Machine-learning estimates, not calculations

Formula  Symmetry  System  Method  Migration barrier [eV]
SiC  P63mc  Cl migration by the interstitial mechanism, 4H, charge +3  estimated r2SCAN meta-GGA  2